Surrogate-model predictions

We ran ML-HSE06 on a single S atom replacing O in the first coordination shell of the Li_Hf substitutional defect in monoclinic HfO2 (P21/c) (remark: shallow levels aren't counted) and found that its +3/+1 charge-state transition energy above the VBM is 1.88 eV.
We ran surrogate HSE06 on a nearest-neighbor pair of tungsten replacing a carbon atom and a chlorine atom occupying a carbon site in 4H-SiC and found that its binding energy (positive if they attract) (Cl_C(+3) + W_C(+2) → Cl_C–W_C(+5)) is -2.03 eV.
We ran ML-HSE06 on a complex of the Al vacancy and a vacancy on the Al site in θ-Al2O3 and found that its defect-pair binding energy for v_Al(-1) + v_Al(0) → v_Al–v_Al(-1) is 0.89 eV.